* monolayer WSe2 on a TiN(100) electrode: ML-r2SCAN+rVV10 work of adhesion W_adh for rigid separation 0.64 J/m^2
* monolayer ZrNCl on a RhTe2 electrode: ML-r2SCAN+rVV10 work of adhesion W_adh for rigid separation 0.22 J/m^2
* monolayer ZrSe2 on Nb2CS2: ML-r2SCAN+rVV10 work of adhesion W_adh for rigid separation 0.27 J/m^2
* monolayer WS2 on a Sb(01-12) electrode: ML-r2SCAN+rVV10 work of adhesion W_adh for rigid separation 0.35 J/m^2
* monolayer GaSe on a Ru(10-11) electrode: ML-r2SCAN+rVV10 work of adhesion W_adh for rigid separation 1.23 J/m^2
* monolayer BiOI on Cd(10-10): ML-r2SCAN+rVV10 work of adhesion W_adh for rigid separation 0.30 J/m^2
* monolayer MoTe2 on an In(101) electrode: ML-r2SCAN+rVV10 work of adhesion W_adh for rigid separation 0.45 J/m^2
* monolayer HfSe2 on a TaC(100) electrode: ML-r2SCAN+rVV10 work of adhesion W_adh for rigid separation 0.92 J/m^2